ML-HSE06 hybrid DFT predicts that MgNaN (Immm) has an electronic permittivity of 4.37.